Surrogate-model predictions for known or invented materials (not simulated directly):

ML-r²SCAN predicts that ThRu4As10P2 [P-1] has a dimensionless Fröhlich coupling strength for electrons of 0.45.
ML-r2SCAN+rVV10 and r2SCAN predicts that ordered K0.5Li1.5S [P-3m1] has a dimensionless Fröhlich coupling strength for electrons of 2.00.
ML-r²SCAN gives Ba2CaBN3 [P4/mmm] a dimensionless Fröhlich coupling strength for electrons of 2.25.
ML-r2SCAN+rVV10 and r2SCAN gives CaAg2(CO3)2 [P-3] a dimensionless Fröhlich coupling strength for electrons of 3.02.
ML-r²SCAN gives BaBiO(BO3) [P21/c] a dimensionless Fröhlich coupling strength for electrons of 3.29.
ML-r2SCAN+rVV10 and r2SCAN predicts that Ba2Be3I5F5 [R3] has a dimensionless Fröhlich coupling strength for electrons of 3.32.
ML-r2SCAN+rVV10 and r2SCAN predicts that ordered Li2MgGeTe3.5S0.5 [P-1] has a dimensionless Fröhlich coupling strength for electrons of 0.87.
ML-r²SCAN gives RaSm2F8 [C2/m] a dimensionless Fröhlich coupling strength for electrons of 5.4.